Machine-learning estimates, not calculations

## cubic Co2MnSi(111)/trigonal Ag2BaS2(0001) interface
ML-predicted r2SCAN+rVV10 results
remark: this method failed a lab check: work of separation
W_sep: 1.8 J/m2

## hexagonal Hf(10-11)/tetragonal CuBSe2(110) interface
ML-predicted r2SCAN+rVV10 results
remark: this method failed a lab check: work of separation
W_sep: 2.8 J/m2

## Fm-3m Co(100) on I23 Bi12SiO20(110)
ML-predicted r2SCAN+rVV10 results
remark: this method failed a lab check: work of separation
W_sep: 1.5 J/m2

## Sr(111) on a Si-terminated RuSi(111) substrate
ML-predicted r2SCAN+rVV10 results
remark: this method has passed no lab check, and failed one on pairs that react
W_sep: 2.7 J/m2

## monoclinic ZrS3(001)/monoclinic TaON(100) interface
ML-predicted r2SCAN+rVV10 results
W_sep: 0.3 J/m2

## cubic ThGe(100)/W(110) (Im-3m) interface
ML-predicted r2SCAN+rVV10 results
W_sep: 3.4 J/m2

## cubic HoTl(111)/hexagonal YCu5(11-21) interface
ML-predicted r2SCAN+rVV10 results
W_sep: 2.6 J/m2

## tetragonal TiGa3(112)/cubic Bi2Ir2O7(100) interface
ML-predicted r2SCAN+rVV10 results
W_sep: 2.8 J/m2

## cubic ErSb(100)/hexagonal LaZn5(11-21) interface
ML-predicted r2SCAN+rVV10 results
W_sep: 1.5 J/m2

## Ti(0001) on a MoB(112) substrate
ML-predicted r2SCAN+rVV10 results
remark: this method has passed no lab check, and failed one on pairs that react
W_sep: 5.1 J/m2

## trigonal TiTe2(0001)/tetragonal HgCdTe2(112) [zincblende (110)] interface
ML-predicted r2SCAN+rVV10 results
remark: this method failed a lab check: work of separation
W_sep: 0.2 J/m2

## tetragonal TaAs(103)/orthorhombic Ca2Sn(001) interface
ML-predicted r2SCAN+rVV10 results
remark: this method failed a lab check: work of separation
W_sep: 1.6 J/m2

## orthorhombic MoGe2(001)/tetragonal VNi3(101) interface
ML-predicted r2SCAN+rVV10 results
W_sep: 4.5 J/m2

## Pm-3m TiTc(100) on R-3m Y2C(0001)
ML-predicted r2SCAN+rVV10 results
W_sep: 3.2 J/m2

## orthorhombic Cu2MgSiS4(010)/hexagonal ZnS(10-10) interface
ML-predicted r2SCAN+rVV10 results
W_sep: 0.6 J/m2

## R-3m AgInO2(01-12) on Fm-3m CaTe(100)
ML-predicted r2SCAN+rVV10 results
W_sep: 0.9 J/m2

## TiAl(101) on a NbO(110) substrate
ML-predicted r2SCAN+rVV10 results
remark: this method has passed no lab check, and failed one on pairs that react
W_sep: 3.2 J/m2

## tetragonal Cu2WS4(001)/cubic Na2S(111) interface
ML-predicted r2SCAN+rVV10 results
W_sep: 0.2 J/m2

## orthorhombic Ni2Ge(001)/orthorhombic SrCO3(101) interface
ML-predicted r2SCAN+rVV10 results
remark: this method failed a lab check: work of separation
W_sep: 0.9 J/m2

## tetragonal MnPd(110)/hexagonal Ti5Si3(10-11) interface
ML-predicted r2SCAN+rVV10 results
W_sep: 3.4 J/m2

## trigonal Sb2Te(0001)/cubic LaMg3(100) interface
ML-predicted r2SCAN+rVV10 results
W_sep: 1.9 J/m2

## cubic Rh(110)/orthorhombic InS(100) interface
ML-predicted r2SCAN+rVV10 results
remark: this method failed a lab check: work of separation
W_sep: 2.3 J/m2

## cubic PrMg(110)/SiC(110) (F-43m) interface
ML-predicted r2SCAN+rVV10 results
remark: this method failed a lab check: work of separation
W_sep: 3.1 J/m2

## cubic Ag(100)/hexagonal AuSn(10-11) interface
ML-predicted r2SCAN+rVV10 results
W_sep: 1.7 J/m2